Surrogate-model predictions

formula  theory  remark  work of separation [J/m2]
cubic Laves phase NdPt2(100) grown on cubic PbTiO3(100)  surrogate r2SCAN+rVV10  this method failed a lab check: work of separation  2.8
I-43m Pd16S7(110) on R-3m RbLaS2(10-14)  surrogate r2SCAN+rVV10  this method failed a lab check: work of separation  1.25
P3121 GeO2(10-10) on I4/mmm Li2CN2(101)  surrogate r2SCAN+rVV10  -  1.69
tetragonal TiAl(110) grown on orthorhombic YGe(001)  surrogate r2SCAN+rVV10  -  2.06